Q: What does ML-r²SCAN+rVV10 give for K4BaY6Al2Ag2S16 (space group P-1) (remark: without LO-TO splitting)?
A: The highest zone-center phonon is 445 cm-1.

Task: estimate the ML-r²SCAN+U result for SrNi$_{2}$Sc$_{8}$O$_{15}$ (space group Cmc2$_{1}$).
Answer: electron effective mass 10.5 m_e

Task: estimate the ML-DFT (PBEsol) result for samarium disilicate (space group P$\bar{1}$).
Answer: static dielectric constant 13.7

Q: What does ML-r2SCAN meta-GGA give for AlGaAs$_{2}$ (001) contacted by TiNi$_{3}$?
A: The interface energy is 1.18 J/m².

Task: estimate the ML-r²SCAN+D3 result for a-AlGeS (atomic ratio Al:Ge:S = 37:15:48) (remark: a learned potential made the glass).
Answer: predicted gap without tail states 2.21 eV

Q: What does ML-r²SCAN with HSE06 band edges give for InGaAs$_{2}$ (110) contacted by VSi$_{2}$ (remark: this method failed a lab check)?
A: The electron barrier is -0.12 eV.

Q: What does ML-r²SCAN+rVV10 give for Ba$_{2}$MnSe$_{3}$ (space group Pnma)?
A: The bulk modulus is 41.8 GPa.

Task: estimate the ML-r2SCAN meta-GGA result for Y$_{2}$Pd$_{5}$Au$_{5}$ (space group C2/m).
Answer: predicted band gap 0.00 eV

Q: What does ML-r2SCAN meta-GGA give for a-In–Si–Hf–O (23.9 at.% In, 8.2 at.% Si, 5.2 at.% Hf and 62.7 at.% O) (remark: a learned potential made the glass)?
A: The static dielectric constant is 13.7.

Task: estimate the ML-HSE06 with spin–orbit coupling result for the junction between In$_{0.6875}$Al$_{0.0625}$Ga$_{0.25}$P and GaAs, (001) orientation, at the in-plane lattice constant of InP (remark: this method failed a lab check).
Answer: hole barrier from the first layer into the second -0.52 eV

Task: estimate the ML-r²SCAN+rVV10 result for a-SiC$_{0.22}$ (mass density 2.157 g cm⁻³) (remark: a learned potential made the glass).
Answer: formation energy 0.35 eV/atom

Q: What does ML-r²SCAN with HSE06 band edges give for a sodium antisite on the calcium site in Na₂CaHfTe₄ (space group P2/m) (optimal growth conditions for forming the defect) (remark: further charges may be stable)?
A: The formation energy with Fermi level in mid gap is -0.03 eV.

Q: What does ML-r²SCAN+rVV10 give for RaSnSb (space group Cm)?
A: The shear modulus is 14.9 GPa.

Q: What does ML-r2SCAN meta-GGA give for a neutral gallium vacancy in Dy$_{5}$Ga$_{3}$ (space group I4/mcm) (Ga-rich growth conditions)?
A: The formation energy is 2.23 eV.

Q: What does ML-r²SCAN with HSE06's shift give for amorphous Al46K28Si26 oxide (remark: a learned potential made the glass; this method failed a lab check)?
A: The predicted Tauc gap is 5.63 eV.

Task: estimate the ML-r2SCAN meta-GGA result for Ba(N$_{3}$)Br(201) (space group P2$_{1}$/m).
Answer: ionization potential 5.98 eV

Q: What does ML-r²SCAN+rVV10 give for a-Al–Si–O–N (30 at.% Al, 12.8 at.% Si, 30.3 at.% O and 26.9 at.% N) (remark: a learned potential made the glass)?
A: The density is 3.05 g/cm³.

Q: What does ML-r²SCAN+rVV10 give for AlP (110) covered by HoTe (100) (remark: this method failed a lab check)?
A: The work of separation is 0.92 J/m².

Task: estimate the ML-r²SCAN with HSE06's shift result for a-Ti–Ba–Zr–Ge–O (20.1 at.% Ti, 7.5 at.% Ba, 4.3 at.% Zr, 3.9 at.% Ge and 64.2 at.% O) (remark: a learned potential made the glass; this method failed a lab check).
Answer: predicted Tauc gap 4.37 eV

Q: What does ML-r²SCAN+rVV10 with HSE06 band edges give for 1L-MoTe$_{2}$ contacted by Ti (10$\bar{1}$1) (remark: this method failed a lab check)?
A: The electron barrier is 0.67 eV.

Task: estimate the ML-HSE06 with spin–orbit coupling result for AlAs0.75P0.25/Al0.9375Ga0.0625As on GaP(001) (remark: this method failed a lab check).
Answer: electron barrier from the first layer into the second 0.06 eV

Q: What does ML-r²SCAN+D3 give for a-GeSiSbTeSe (atomic ratio Ge:Si:Sb:Te:Se = 31:15:3:10:41) (remark: a learned potential made the glass)?
A: The predicted gap without tail states is 1.45 eV.

Q: What does ML-r2SCAN meta-GGA give for Cu$_{2}$CaGeS$_{4}$ (space group I$\bar{4}$2m)?
A: The hole mass is 1.04 m_e.

Q: What does an ML model of the study of a defect (r²SCAN, against HSE06's band edges) give for Mg on Cu's site in Cu2CdSnSe2S2 (space group C2) (remark: further charges may be stable)?
A: The defect's formation energy in mid-gap, under the growth that favours it is 0.36 eV.

Q: What does ML-r²SCAN+rVV10 with HSE06 band edges give for P-31m SrSb2O6(11-20) on Fd-3m MgRh2O4(100)?
A: The valence offset (film less substrate) is -2.34 eV.

Q: What does ML-r2SCAN meta-GGA give for amorphous SiO2/HfO2 with an oxide layer of 75% Yb and 25% Ge (remark: a learned potential made the glass; this method failed a lab check; the HfO2 is largely crystalline)?
A: The threshold shift is -0.212 V.

Task: estimate the ML-r²SCAN, quasi-harmonic to first order result for Mg2Ti2ZnMoO8 (space group P212121).
Answer: mean linear thermal expansion at 300 K by r2SCAN 6.3 10⁻⁶/K

Task: estimate the ML-r²SCAN+rVV10 result for Cs$_{2}$S$_{3}$ (110) covered by Fe (110) (remark: this method failed a lab check).
Answer: work of separation 1.52 J/m²

Task: estimate the ML-r2SCAN meta-GGA result for RbCoIrS3 (space group P21/m).
Answer: electron effective mass 8.2 m_e

Q: What does ML-r²SCAN+rVV10 with HSE06 band edges give for RbLaO$_{2}$ (10$\bar{1}$4)/BeO (0001)A, coincidence cell 2?
A: The valence offset (film less substrate) is 1.11 eV.

Q: What does ML-r²SCAN+rVV10 give for bilayer Au$_{2}$Si (remark: this method failed a lab check)?
A: The work of separation is 0.422 J/m².

Task: estimate the ML-r²SCAN+rVV10 result for the Ru (0001)/anti-CdI2-structured Nb$_{2}$C (0001) interface (remark: this method failed a lab check).
Answer: work of separation 5.88 J/m²